Wherever a method is named below, the value is a machine-learned estimate of what it would give, not a calculation or measurement. Some random noise has been added.

Evaluating the binding energy (positive if they attract) (between neutral defects) for the Ca_Si–Mnᵢ center in zinc-blende Si₀.₅Ge₀.₅ (an ordered alloy) with ML-estimated HSE06 gives about 2.5 eV.
The value we adopt for the ML-estimated HSE06 total vacancy-dopant binding energy of the dopant-decorated vacancy As2Be2V in diamond-cubic Ge (remark: all defects neutral) is 4.9 eV.
The ML-estimated HSE06 value of the association energy (neutral pair from neutral constituents, energy cost of separating the pair) for a nearest-neighbor Zr(Ge)–Sr(Ge) pair in germanium is 2.3 eV.
Here the E_b for neutral pair from neutral constituents (positive means attraction) for Mg on Ge's site next to Ta on Ge's site in diamond-cubic Ge (Fd-3m) is given by ML-estimated HSE06 as 2.0 eV.
ML-estimated HSE06 predicts the binding energy (positive if they attract) (between neutral defects) for a substitutional sodium atom adjacent to the silver interstitial (Na$_\text{Si}$–Ag$_\text{i}$) in elemental silicon-I to be 2.90 eV.
What does ML-estimated HSE06 give for the pairing energy (energy cost of separating the pair) for neutral pair from neutral constituents of interstitial Co adjacent to interstitial S (Coᵢ–Sᵢ) in zinc blende Si₀.₅Ge₀.₅ (F-43m, chemically ordered alloy)? 1.75 eV.
Checked the ML-estimated HSE06 incremental binding energy (separate cluster and interstitial minus the combined complex, all neutral) for the complex formed when Hf at an interstitial site joins a vacancy with two C on neighbouring lattice sites in diamond cubic Si (Fd-3m) and got 5.4 eV.
At the ML-estimated HSE06 level, the Eb (positive = bound) for neutral pair from neutral constituents for a Nb–Nb defect pair (Nb(Si)–Nb(i)) in Si is about 1.66 eV.
The ML-estimated HSE06 prediction for the incremental interstitial binding energy of the dopant-decorated vacancy Se2V in Si with B at an interstitial site attached (remark: all defects neutral) is 3.88 eV.
Next is a Zr–N defect pair (Zr_Si–N_Si) in diamond cubic Si (Fd3̄m, No. 227), where ML-estimated HSE06 puts the association energy (neutral defects, positive means attraction) at about 2.1 eV.
